Machine-learning estimates, not calculations

Formula; Functional; Ideal work of separation [J/m2]
niobium disilicide (10-10) with a niobium digermanide (10-10) overlayer; ML-predicted r2SCAN+rVV10; 4.6
I-43d Y2C3(100) on P63mc MoN(10-10); ML-predicted r2SCAN+rVV10; 2.7